tetragonal CuBaSeF [P4/nmm, tetragonal], (211) face, from the bulk band edges
functional: ML-r2SCAN
ionization potential (IP): 3.4 eV